Surrogate-model predictions

surrogate r²SCAN+rVV10 predicts that Fd-3m Ti2C(100)/F-43m ZnTe(100) (remark: this method failed a lab check: work of separation) has an ideal work of separation of 1.56 J/m².